Machine-learning estimates, not calculations

[estimated r²SCAN+rVV10] Cu6Sn5(100) deposited on In2Se3(10-10) (remark: this method failed a lab check: work of separation): work of separation per unit area = 0.83 J m-2
[estimated r²SCAN+rVV10] Hf(0001) deposited on NbAu2(10-11): work of separation per unit area = 4.27 J m-2
[estimated r²SCAN+rVV10] YbPd(110) deposited on CuAl(001): work of separation per unit area = 2.44 J m-2
[estimated r²SCAN+rVV10] RuO2(100) deposited on Pd2B(110): work of separation per unit area = 1.96 J m-2